A fitted model's guesses for materials that may not exist

compound  space group  theory  interband ε2 (1.25 eV)
La₂P₇SbY₇  P6̄, #174  ML-r²SCAN+rVV10  6.7